Approximate values: calculated results with some random noise added.

What does approximate HSE06 give for the binding energy of the complex for neutral defects (> 0 is attractive) of the complex formed by a N-site vacancy and a H interstitial in wurtzite gallium nitride? 2.56 eV.
This section concerns the complex formed by a C-on-O substitution and a Sc-on-Zr substitution in m-zirconia, whose binding energy of the complex for neutral defects (> 0 is attractive) in approximate HSE06 is 2.78 eV.
The approximate HSE06 result for the binding energy of the complex for neutral defects (> 0 is attractive) of a vacancy of O next to a vacancy of O in tetragonal SrTiO3 (I4/mcm) (remark: sensitive to the host's soft mode; the perfect host can distort, which the reference lacks; v_O–v_O(+4) may not be converged) is about -0.2 eV.
Q: What is the approximate HSE06 binding energy of the complex for neutral defects (> 0 is attractive) for B on Si's site next to interstitial H in diamond cubic Si (Fd-3m)? A: about 1.88 eV.
For the complex formed by a Zn-on-Ga substitution and a Ga interstitial in wurtzite gallium nitride (remark: Zn_Ga–Ga_i(0) has rearranged away from the named sites), the approximate HSE06 binding energy of the complex for neutral defects (> 0 is attractive) is about 3.45 eV.
For the complex formed by a Hf-site vacancy and a H interstitial in monoclinic hafnium oxide (remark: the host may rearrange around v_Hf–H_i(0); the host may rearrange around v_Hf(0)), the approximate HSE06 binding energy of the complex for neutral defects (> 0 is attractive) is 4.9 eV.
System: the complex formed by an Al-on-Ga substitution and a Sn-on-Ga substitution in wurtzite gallium nitride; functional: approximate HSE06; binding energy of the complex for neutral defects (> 0 is attractive): about -0.2 eV.
Next is the complex formed by a B-on-C substitution and a Si-site vacancy in 4H-silicon carbide (P63mc, hexagonal) (remark: B_C–v_Si(0) can rearrange into a lower defect; B_C–v_Si can rearrange into a lower defect; v_Si can rearrange into a lower defect), where approximate HSE06 puts the binding energy of the complex for neutral defects (> 0 is attractive) at 2.07 eV.
The approximate HSE06 prediction for the binding energy of the complex for neutral defects (> 0 is attractive) of Bi on Ge's site next to C on Ge's site in diamond-cubic Ge (Fd-3m) is 0.1 eV.
